Estimates from a network trained on simulations for real and hypothetical materials (not simulated directly).

Within ML-r2SCAN+rVV10 with HSE06 band edges, the rhombohedral TlBiS2(01-12)/zinc-blende AlSb(110) interface is found to have a VBM of TlBiS2 relative to AlSb of -0.5 eV.
the perovskite KMgH3(110)/orthorhombic Au2O3(010) interface was studied in ML-r2SCAN+rVV10 with HSE06 band edges, where its VBM of KMgH3 relative to Au2O3 equals -0.3 eV.
the rhombohedral B6P(01-12)/rhombohedral LaAlO3(11-20) interface was studied in ML-r2SCAN+rVV10 with HSE06 band edges, where its VBM of B6P relative to LaAlO3 equals 2.6 eV.
Within ML-r2SCAN+rVV10 with HSE06 band edges, the c-BN(111)A/rhombohedral B(10-11) interface, lattice match 4 is found to have a VBM of BN relative to B of -2.5 eV.
Within ML-r2SCAN+rVV10 with HSE06 band edges, the tetragonal TlSe(110)/tetragonal MgSiAs2(101) interface is found to have a VBM of TlSe relative to MgSiAs2 of 0.2 eV.
the cubic CsPbCl3(110)/tetragonal ZnCN2(100) interface was studied in ML-r2SCAN+rVV10 with HSE06 band edges, where its VBM of CsPbCl3 relative to ZnCN2 equals 1.4 eV.
Within ML-r2SCAN+rVV10 with HSE06 band edges, the tetragonal Si3Ge(112) [diamond structure (110)]/rhombohedral NaInS2(10-14) interface is found to have a VBM of Si3Ge relative to NaInS2 of 2.2 eV.
P63mc AlN(0001)B on R-3m CsPrS2(0001) was studied in ML-r2SCAN+rVV10 with HSE06 band edges (remark: 4f levels left out), where its VBM of AlN relative to CsPrS2 equals -2.6 eV.
the tetragonal Bi2O2Se(103)/rhombohedral SrCN2(01-12) interface, lattice match 2 was studied in ML-r2SCAN+rVV10 with HSE06 band edges, where its VBM of Bi2O2Se relative to SrCN2 equals 0.5 eV.
Within ML-r2SCAN+rVV10 with HSE06 band edges, the cubic BaO(100)/antifluorite K2S(110) interface, lattice match 2 is found to have a VBM of BaO relative to K2S of 0.0 eV.
Within ML-r2SCAN+rVV10 with HSE06 band edges, the monoclinic SrBi2O4(100)/orthorhombic AgCu2PS4(010) interface is found to have a VBM of SrBi2O4 relative to AgCu2PS4 of -0.4 eV.
Fd-3m MgSc2S4(110) on F-43m DyNiSb(110) was studied in ML-r2SCAN+rVV10 with HSE06 band edges (remark: 4f levels left out), where its VBM of MgSc2S4 relative to DyNiSb equals -2.3 eV.
Fm-3m K2O(111) on R-3c RhF3(10-14), fit 3 was studied in ML-r2SCAN+rVV10 with HSE06 band edges, where its VBM of K2O relative to RhF3 equals 1.0 eV.
Within ML-r2SCAN+rVV10 with HSE06 band edges, the layered antiperovskite Na4OI2(001)/orthorhombic BaPdS2(010) interface, lattice match 2 is found to have a VBM of Na4OI2 relative to BaPdS2 of -1.0 eV.
Within ML-r2SCAN+rVV10 with HSE06 band edges, the cubic PtP2(100)/tetragonal Y2Ge2O7(001) interface is found to have a VBM of PtP2 relative to Y2Ge2O7 of 3.6 eV.
the rock-salt LiI(111)/cubic CaS(100) interface was studied in ML-r2SCAN+rVV10 with HSE06 band edges, where its VBM of LiI relative to CaS equals -0.1 eV.
the tetragonal SmSF(001)/orthorhombic K2Se3(110) interface was studied in ML-r2SCAN+rVV10 with HSE06 band edges (remark: 4f levels left out), where its VBM of SmSF relative to K2Se3 equals -1.3 eV.
the γ-Sr2GeSe4(100)/cubic MgS(100) interface was studied in ML-r2SCAN+rVV10 with HSE06 band edges, where its VBM of Sr2GeSe4 relative to MgS equals 0.2 eV.
the rock-salt NaI(100)/monoclinic HfO2(11-1) interface was studied in ML-r2SCAN+rVV10 with HSE06 band edges, where its VBM of NaI relative to HfO2 equals 1.6 eV.
Within ML-r2SCAN+rVV10 with HSE06 band edges, P4/nmm SnO(001) on I-42d ZnCN2(110) is found to have a VBM of SnO relative to ZnCN2 of 2.2 eV.
Within ML-r2SCAN+rVV10 with HSE06 band edges, the rhombohedral YOF(0001)/orthorhombic SrSi6N8(100) interface is found to have a VBM of YOF relative to SrSi6N8 of -1.5 eV.
Within ML-r2SCAN+rVV10 with HSE06 band edges, the cubic Ba2MgWO6(110)/orthorhombic InS(101) interface is found to have a VBM of Ba2MgWO6 relative to InS of -2.3 eV.
Within ML-r2SCAN+rVV10 with HSE06 band edges, the tetragonal ZrO2(101)/rhombohedral RbPrSe2(0001) interface, lattice match 2 (remark: 4f levels left out) is found to have a VBM of ZrO2 relative to RbPrSe2 of -5.2 eV.
the rhombohedral Ba2PCl(10-14)/cubic InP(110) interface was studied in ML-r2SCAN+rVV10 with HSE06 band edges, where its VBM of Ba2PCl relative to InP equals 0.1 eV.
the cubic Y2Ti2O7(100)/β-NaN3(01-12) interface was studied in ML-r2SCAN+rVV10 with HSE06 band edges, where its VBM of Y2Ti2O7 relative to NaN3 equals -0.5 eV.
Within ML-r2SCAN+rVV10 with HSE06 band edges, Fm-3m KCl(100) on C2221 Y3TaO7(110) is found to have a VBM of KCl relative to Y3TaO7 of -1.1 eV.
the tetragonal MgF2(100)/cubic Tl2PtCl6(111) interface was studied in ML-r2SCAN+rVV10 with HSE06 band edges, where its VBM of MgF2 relative to Tl2PtCl6 equals -4.0 eV.
Within ML-r2SCAN+rVV10 with HSE06 band edges, Ibam SiS2(100) on P4mm BaTiO3(110) is found to have a VBM of SiS2 relative to BaTiO3 of 0.0 eV.
Within ML-r2SCAN+rVV10 with HSE06 band edges, I-42d SiO2(100) on C2/m In2Ge2O7(010) is found to have a VBM of SiO2 relative to In2Ge2O7 of -0.4 eV.
the rhombohedral SnSb2Te4(0001)/tetragonal CuInSe2(101) interface was studied in ML-r2SCAN+rVV10 with HSE06 band edges, where its VBM of SnSb2Te4 relative to CuInSe2 equals 0.5 eV.
Within ML-r2SCAN+rVV10 with HSE06 band edges, the fluorite-type HgF2(110)/cubic Ge(110) interface is found to have a VBM of HgF2 relative to Ge of -2.7 eV.
Within ML-r2SCAN+rVV10 with HSE06 band edges, the orthorhombic Te2SO7(010)/cubic Bi2Sn2O7(110) interface is found to have a VBM of Te2SO7 relative to Bi2Sn2O7 of -2.5 eV.